ML-r2SCAN+rVV10 gives the (001) face of NaZn$_{2}$GaSe$_{4}$ (I$\bar{4}$2m, no. 121) a surface energy of 0.5 J m⁻². ML-HSEsol predicts that lanthanum sesquisulfide (La$_{2}$S$_{3}$) (Cmc2$_{1}$, no. 36) has a static k value of 18. ML-DFT-r2SCAN predicts that La$_{2}$Y$_{4}$Zn$_{2}$SiAg$_{3}$ (Amm2, no. 38) has a shear modulus μ of 22 GPa. ML-r2SCAN with HSE06 band edges gives an Al substitutional on Cu ($\mathrm{Al_{Cu}}$) in In$_{2}$Ga$_{2}$CuAg$_{2}$Te$_{8}$As (P$\bar{1}$, no. 2) (under the most favorable growth conditions for the defect) (remark: further charges may be stable) a defect formation energy E^f for a mid-gap Fermi level of 1.0 eV. ML-r2SCAN and r2SCAN+rVV10 predicts that PtW2O8 (P-3m1) has a static k value of 7. ML-r2SCAN+U gives Ni$_{3}$NbO$_{6}$ (R$\bar{3}$, no. 148) a bulk elastic modulus of 173 GPa. ML-DFT-r2SCAN predicts that SeCo$_{2}$Zn (P4/mmm, no. 123) has a bare plasma frequency ω$_{pl}$ of 3.0 eV. ML-r2SCAN+rVV10 gives Fm-3m Au(111) on Cm AlGa3N4(010) [wurtzite (11-20)] (remark: this method failed a lab check) a W$_{sep}$ of 1.4 J m⁻². ML-DFT-r2SCAN predicts that Ca5Ge6 (Cmmm) has a shear modulus μ of 36 GPa. ML-DFT-r2SCAN predicts that the (110) surface of VFe14Ir (Cmmm) has a surface energy of 2.6 J m⁻². ML-HSE06 with spin–orbit coupling gives GaSb/In0.125Ga0.875As0.5625P0.4375 on GaAs0.5P0.5(001) (remark: this method failed a lab check) a VBM of GaSb relative to In$_{0.125}$Ga$_{0.875}$As$_{0.5625}$P$_{0.4375}$ of 1.4 eV. ML-r2SCAN+rVV10 with HSE06 band edges gives Fm-3m SnTe(100) on I41/amd CaCrO4(100) a VBM of SnTe relative to CaCrO$_{4}$ of 3.7 eV.